Surrogate-model predictions for known or invented materials (not calculations):

compound, functional, remark, static dielectric constant
amorphous P74Sn18Co8 oxide, ML-r2SCAN meta-GGA, a learned potential made the glass, 6.46